Estimates, from a fitted model

For each compound: ML-estimated photoelectric work function [electron volts]; ML-estimated room-temperature thermal conductivity [W m⁻¹ K⁻¹]; ML-estimated volume per atom [Å³]; ML-estimated bulk modulus [GPa]; ML-estimated Debye temperature [K]
In6Fe is 4.19, 9.9, 23.6, 58, 199
RbB(CBi)₄ is 3.63, 5.7, 23.5, 37, 174
La₀.₄₄Sr₀.₅₆B₆ is 2.61, 37.5, 10.08, 170, 849
KZr2TiF11 is 4.43, 1.49, 15.09, 41, 326
Pd₀.₀₆Pt₀.₉₄ is 5.78, 63, 15.03, 290, 240
Na1.6Ag0.4S is 3.95, 2.39, 23.2, 30, 280
SbSe₂ is 5.14, 1.35, 26.8, 30, 172
Zr₀.₉₃Se₁.₈Te₀.₂ is 5.27, 3.29, 25.6, 38, 219
SiS₃O₈ is 5.76, 3.14, 14.95, 16, 310
CH₅Nb₂SnCl₃ is 4.42, 2.46, 15.41, 29, 238
La0.58Tb0.42B6 is 2.93, 73, 10.01, 180, 735
Pr₀.₉₇Y₀.₀₃B₅.₈₇ is 3.12, 68, 10.09, 170, 680
F9Ir13 is 5.19, 25.3, 13.83, 160, 253
Al₄Ge₃ is 4.50, 4.70, 20.2, 72, 376
Sc₂Ir₃.₀₅Ge₂.₂Sn₀.₈ is 4.26, 5.3, 16.55, 180, 289
TbNBi is 3.72, 9.7, 22.1, 63, 176